Machine-learning estimates for known or invented materials (not simulated directly):

| formula | space group | theory | Young's modulus [GPa] |
|---|---|---|---|
| Hg3MoS2ClO2 | I-4m2 | ML-r2SCAN+rVV10 | 34.6 |
| YRuGaSb3 | R3m | ML-r2SCAN+rVV10 | 80 |
| Cu21Ag19 | P1 | ML-r²SCAN | 95 |
| AcGa2 | P6/mmm | ML-r2SCAN+rVV10 | 124 |
| WB | Cmcm | ML-r²SCAN | 516 |
| Ca9Ru4Fe | P6_3/mmc | ML-r²SCAN | 47.2 |
| LaYRu2Zn | Imm2 | ML-r²SCAN | 78 |
| MgZn2-type YRe2 | - | ML-r²SCAN | 145 |